Compound; Method; Remark; Density [g/cm³]
amorphous Zr43Hf34Al23 oxide; ML-r²SCAN+rVV10; a learned potential made the glass; 6.53
amorphous Al44Y38Hf18 oxide; ML-r²SCAN+rVV10; a learned potential made the glass; 5.32
amorphous Zn42Si40Sn18 oxide; ML-r²SCAN+rVV10; a learned potential made the glass; 4.31
amorphous Fe72B12Co9C7; ML-r2SCAN; a learned potential made the glass; 7.47
a-Hf-Si-Y-La-O (cation ratio Hf:Si:Y:La = 66:22:7:5); ML-r²SCAN+rVV10; a learned potential made the glass; 7.44
a-Y30Ta10.5O35.7N23.8; ML-r²SCAN+rVV10; a learned potential made the glass; 6.25
amorphous Bi43W35Si17Al5 oxide; ML-r²SCAN+rVV10; a learned potential made the glass; 6.42
a-Si-B-Al-Ti-O (cation ratio Si:B:Al:Ti = 58:28:8:6); ML-r²SCAN+rVV10; a learned potential made the glass; 2.21
a-Sn-In-Si-Ga-O (cation ratio Sn:In:Si:Ga = 50:27:13:10); ML-r²SCAN+rVV10; a learned potential made the glass; 6.03
amorphous P oxide; ML-r²SCAN+rVV10; a learned potential made the glass; 2.58
amorphous gallium-germanium-selenium (34 at.% Ga, 29 at.% Ge and 37 at.% Se); ML-r²SCAN+rVV10; a learned potential made the glass; 5.01
a-Si-P-Ca-O (cation ratio Si:P:Ca = 61:33:6); ML-r²SCAN+rVV10; a learned potential made the glass; 2.36
amorphous Ir67Sr33 oxide; ML-r²SCAN+rVV10; a learned potential made the glass; 7.32
amorphous germanium-antimony-sulfur (8 at.% Ge, 31 at.% Sb and 61 at.% S); ML-r²SCAN+rVV10; a learned potential made the glass; 3.75
a-Si26.9Zr7.1O62N4; ML-r²SCAN+rVV10; a learned potential made the glass; 2.83
amorphous B62Nb22Si16 oxynitride with 5% N; ML-r²SCAN+rVV10; a learned potential made the glass; 2.71
amorphous silicon-sulfur (56 at.% Si and 44 at.% S); ML-r²SCAN+rVV10; a learned potential made the glass; 2.18
amorphous Sn41Ga24In24Zn11 oxide; ML-r²SCAN+rVV10; a learned potential made the glass; 6.34
amorphous niobium-silicon-tellurium-sulfur (42 at.% Nb, 8 at.% Si, 34 at.% Te and 16 at.% S); ML-r²SCAN+rVV10; a learned potential made the glass; 5.90
iron-cobalt-boron amorphous alloy (61 at.% Fe, 12 at.% Co and 27 at.% B); ML-r2SCAN; a learned potential made the glass; 7.37
a-Si37.2Hf3.2O16.7N42.9; ML-r²SCAN+rVV10; a learned potential made the glass; 3.50
amorphous Y57Zr23Ge20 oxide; ML-r²SCAN+rVV10; a learned potential made the glass; 5.14
a-Ti-Nb-La-O (cation ratio Ti:Nb:La = 71:15:14); ML-r²SCAN+rVV10; a learned potential made the glass; 4.50
amorphous antimony-tellurium-selenium (21 at.% Sb, 51 at.% Te and 28 at.% Se); ML-r²SCAN+rVV10; a learned potential made the glass; 5.56